formula  theory  remark  static relative permittivity
a-Hf0.63Si0.2Ta0.1Y0.07O1.755N0.174  ML-r2SCAN meta-GGA  a learned potential made the glass  16.1
amorphous Ge53As18Se21S8  ML-r2SCAN meta-GGA  a learned potential made the glass  20.7
non-crystalline Li2O-doped SiO2 (5.8 mol% Li2O)  ML-r2SCAN meta-GGA  a learned potential made the glass  4.31
non-crystalline SnO2-Nb2O5-La2O3-Y2O3 (molar ratio 79.5:9:6.6:4.8)  ML-r2SCAN meta-GGA  a learned potential made the glass  16.9
non-crystalline Se42As37Ge21  ML-r2SCAN meta-GGA  a learned potential made the glass  11.6
non-crystalline Al2O3-doped TiO2 (12.4 mol% Al2O3)  ML-r2SCAN meta-GGA  a learned potential made the glass  24.8
non-crystalline B2O3-MgO-SiO2 (molar ratio 33.3:48:18.7)  ML-r2SCAN meta-GGA  a learned potential made the glass  5.92
non-crystalline Si0.56B0.44O0.71N0.71  ML-r2SCAN meta-GGA  a learned potential made the glass  5.18
non-crystalline P2O5-doped HfO2 (5.3 mol% P2O5)  ML-r2SCAN meta-GGA  a learned potential made the glass  16.8
non-crystalline Si0.9La0.1O0.57N0.92  ML-r2SCAN meta-GGA  a learned potential made the glass  9.1
non-crystalline SiO2-Al2O3-TiO2 (molar ratio 60.6:29:10.3)  ML-r2SCAN meta-GGA  a learned potential made the glass  6.20
amorphous Si88Ca12 oxynitride with 74% N  ML-r2SCAN meta-GGA  a learned potential made the glass  8.7
non-crystalline Sn0.68Ga0.23In0.09O1.84  ML-r2SCAN meta-GGA  a learned potential made the glass  14.2
non-crystalline Si0.75Sr0.25O1.41N0.23  ML-r2SCAN meta-GGA  a learned potential made the glass  7.17
non-crystalline SiO2-Al2O3 (molar ratio 66.7:33.3)  ML-r2SCAN meta-GGA  a learned potential made the glass  5.65
amorphous Ga33Ge34Se33  ML-r2SCAN meta-GGA  a learned potential made the glass  15.8
non-crystalline Si0.65La0.29Ti0.06O0.59N0.85  ML-r2SCAN meta-GGA  a learned potential made the glass  14.8
non-crystalline SiO2-SrO-MgO (molar ratio 47:39:14)  ML-r2SCAN meta-GGA  a learned potential made the glass  8.9
amorphous Al65Mg21Zn14 oxynitride with 36% N  ML-r2SCAN meta-GGA  a learned potential made the glass  9.8
amorphous Sn75B25 oxide  ML-r2SCAN meta-GGA  a learned potential made the glass  12.6
non-crystalline La2O3-HfO2-ZrO2 (molar ratio 44.9:36.2:18.8)  ML-r2SCAN meta-GGA  a learned potential made the glass  24.3
amorphous Sn72Zr20As8 oxide  ML-r2SCAN meta-GGA  a learned potential made the glass  15.4
non-crystalline Y2O3-HfO2-Ta2O5 (molar ratio 32.1:50.7:17.2)  ML-r2SCAN meta-GGA  a learned potential made the glass  19.6
non-crystalline Al52C48 (2.174 g/cc)  ML-r2SCAN meta-GGA  a learned potential made the glass  12.9